P4/mbm RbAlF4(001) on Fd-3m Si(111) | ML-r2SCAN+rVV10 with HSE06 band edges | valence offset (film less substrate): -2.42 eV
P4/nmm WO3(001) on P3221 SiO2(10-11), fit 2 | ML-r2SCAN+rVV10 with HSE06 band edges | valence offset (film less substrate): 0.63 eV
CdBr2(0001) [P63mc] [4H polytype] deposited on PbBrF(001) [P4/nmm] | ML-r2SCAN+rVV10 with HSE06 band edges | valence offset (film less substrate): -0.27 eV
FeAs2(010) [Pnnm] deposited on Si2N2O(110) [Cmc21] | ML-r2SCAN+rVV10 with HSE06 band edges | valence offset (film less substrate): 1.43 eV
P-3m1 MgI2(0001) on P21 Se2O5(10-1), fit 2 | ML-r2SCAN+rVV10 with HSE06 band edges | valence offset (film less substrate): 2.31 eV
ZrGeO4(112) [I41/a] deposited on Ba2HfS4(001) [I4/mmm] | ML-r2SCAN+rVV10 with HSE06 band edges | valence offset (film less substrate): -1.85 eV
SnF4(001) [I4/mmm] deposited on GeO2(100) [P42/mnm], lattice match 2 | ML-r2SCAN+rVV10 with HSE06 band edges | valence offset (film less substrate): -2.07 eV
OsP2(101) [Pnnm] deposited on Al2O3(01-12) [R-3c] | ML-r2SCAN+rVV10 with HSE06 band edges | valence offset (film less substrate): 3.69 eV
P-31m CaSb2O6(10-12) on R-3c Al2O3(0001) | ML-r2SCAN+rVV10 with HSE06 band edges | valence offset (film less substrate): -0.84 eV
Ba2BiSbO6(10-11) [R-3] deposited on CdBr2(0001) [P63mc] [4H polytype] | ML-r2SCAN+rVV10 with HSE06 band edges | valence offset (film less substrate): 3.47 eV
ZnSe(110) [F-43m] deposited on CsF(110) [Fm-3m], lattice match 4 | ML-r2SCAN+rVV10 with HSE06 band edges | valence offset (film less substrate): 2.76 eV
InSe(0001) [P63/mmc] deposited on La2GeI2(0001) [R-3m], lattice match 2 | ML-r2SCAN+rVV10 with HSE06 band edges | valence offset (film less substrate): -0.43 eV
CaF2(110) [Fm-3m] deposited on ZrO2(111) [Fm-3m], lattice match 2 | ML-r2SCAN+rVV10 with HSE06 band edges | valence offset (film less substrate): -2.55 eV
Rb2S3(100) [Cmc21] deposited on Si(110) [Fd-3m] | ML-r2SCAN+rVV10 with HSE06 band edges | valence offset (film less substrate): -0.73 eV
P-3m1 La2O3(0001) on R-3m NaLuS2(0001) | ML-r2SCAN+rVV10 with HSE06 band edges | valence offset (film less substrate): -1.73 eV
RbAu(110) [Pm-3m] deposited on BaSnF6(01-12) [R-3], lattice match 2 | ML-r2SCAN+rVV10 with HSE06 band edges | valence offset (film less substrate): 6.76 eV
TaON(100) [P21/c] deposited on AlGaAs2(001) [P-4m2] [zincblende (100)] | ML-r2SCAN+rVV10 with HSE06 band edges | valence offset (film less substrate): -2.54 eV
NaInSe2(10-14) [R-3m] deposited on Bi12SiO20(100) [I23] | ML-r2SCAN+rVV10 with HSE06 band edges | valence offset (film less substrate): 1.06 eV
R-3c AlF3(10-14) on R-3m LaCuO2(01-12) | ML-r2SCAN+rVV10 with HSE06 band edges | valence offset (film less substrate): -5.26 eV
KBr(100) [Fm-3m] deposited on AlP(110) [F-43m] | ML-r2SCAN+rVV10 with HSE06 band edges | valence offset (film less substrate): -1.71 eV
InPO4(011) [Cmcm] deposited on GaAs(110) [F-43m] | ML-r2SCAN+rVV10 with HSE06 band edges | valence offset (film less substrate): -3.02 eV
Rb2PtS2(001) [Immm] deposited on Ge(100) [Fd-3m], lattice match 2 | ML-r2SCAN+rVV10 with HSE06 band edges | valence offset (film less substrate): -0.74 eV
GeSe(001) [Pnma] deposited on InSbS3(001) [Pnma] | ML-r2SCAN+rVV10 with HSE06 band edges | valence offset (film less substrate): 1.63 eV
Ta2O5(100) [C2/c] deposited on V2O5(001) [P21/m] | ML-r2SCAN+rVV10 with HSE06 band edges | valence offset (film less substrate): 1.49 eV
ZnS(110) [F-43m] deposited on MgSiN2(010) [Pna21], lattice match 2 | ML-r2SCAN+rVV10 with HSE06 band edges | valence offset (film less substrate): 0.72 eV
SrS(100) [Fm-3m] deposited on AgInO2(11-20) [R-3m] | ML-r2SCAN+rVV10 with HSE06 band edges | valence offset (film less substrate): 0.12 eV
SrZn2As2(0001) [P-3m1] deposited on MoS2(0001) [R3m] | ML-r2SCAN+rVV10 with HSE06 band edges | valence offset (film less substrate): 0.99 eV
BN(110) [F-43m] deposited on AlF3(0001) [R-3c] | ML-r2SCAN+rVV10 with HSE06 band edges | valence offset (film less substrate): 4.74 eV
RbLaO2(10-11) [R-3m] deposited on InSe(0001) [R3m] | ML-r2SCAN+rVV10 with HSE06 band edges | valence offset (film less substrate): 0.38 eV
Bi2O3(010) [P21/c] deposited on Ga2O3(100) [C2/m] | ML-r2SCAN+rVV10 with HSE06 band edges | valence offset (film less substrate): 1.49 eV
LuVO4(100) [I41/amd] deposited on Cu2SiS3(010) [Cc] | ML-r2SCAN+rVV10 with HSE06 band edges | valence offset (film less substrate): -3.33 eV
B6P(10-11) [R-3m] deposited on Rb2Te(110) [Fm-3m] | ML-r2SCAN+rVV10 with HSE06 band edges | valence offset (film less substrate): 0.26 eV